# Machine-learning estimates for materials that may not exist (not simulated directly)

1. Ca on amorphous Al2O3: ML-r2SCAN (remark: a learned potential made the glass) work per unit area to separate the interface without relaxation 2.82 J m⁻²
2. crystalline SiMoN2/amorphous HfO2 stack: ML-r2SCAN (remark: a learned potential made the glass) work per unit area to separate the interface without relaxation 2.59 J m⁻²
3. Al3Cd/amorphous HfO2 stack, with 2 interfacial O atoms per nm²: ML-r2SCAN (remark: a learned potential made the glass) work per unit area to separate the interface without relaxation 2.58 J m⁻²
4. Tc3Si/amorphous Al2O3 stack: ML-r2SCAN (remark: a learned potential made the glass) work per unit area to separate the interface without relaxation 1.55 J m⁻²
5. Bi3Ru on amorphous HfO2: ML-r2SCAN (remark: a learned potential made the glass) work per unit area to separate the interface without relaxation 0.14 J m⁻²
6. largely disordered CuSr/amorphous HfO2 stack: ML-r2SCAN (remark: a learned potential made the glass) work per unit area to separate the interface without relaxation 2.72 J m⁻²
7. largely disordered CaTi/amorphous Al2O3 stack: ML-r2SCAN (remark: a learned potential made the glass) work per unit area to separate the interface without relaxation 3.89 J m⁻²
8. largely disordered LaSr/amorphous ZrO2 stack: ML-r2SCAN (remark: a learned potential made the glass) work per unit area to separate the interface without relaxation 3.95 J m⁻²
9. BaMg on amorphous Al2O3: ML-r2SCAN (remark: a learned potential made the glass) work per unit area to separate the interface without relaxation 2.19 J m⁻²
10. crystalline NiPt/amorphous SiO2 stack: ML-r2SCAN (remark: a learned potential made the glass) work per unit area to separate the interface without relaxation 0.51 J m⁻²
11. crystalline Sb3WN4/amorphous Al2O3 stack, with 4.5 interfacial O atoms per nm²: ML-r2SCAN (remark: a learned potential made the glass) work per unit area to separate the interface without relaxation 2.54 J m⁻²
12. Cu3Ni/amorphous HfO2 stack: ML-r2SCAN (remark: a learned potential made the glass) work per unit area to separate the interface without relaxation 1.43 J m⁻²
13. Cu3Mo/amorphous HfO2 stack: ML-r2SCAN (remark: a learned potential made the glass) work per unit area to separate the interface without relaxation 1.41 J m⁻²
14. Sr3Ni/amorphous SiO2 stack: ML-r2SCAN (remark: a learned potential made the glass) work per unit area to separate the interface without relaxation 2.58 J m⁻²
15. crystalline Pd3Ir/amorphous ZrO2 stack, with 4.5 interfacial O atoms per nm²: ML-r2SCAN (remark: a learned potential made the glass) work per unit area to separate the interface without relaxation 2.02 J m⁻²
16. PtZr/amorphous Al2O3 stack: ML-r2SCAN (remark: a learned potential made the glass) work per unit area to separate the interface without relaxation 2.83 J m⁻²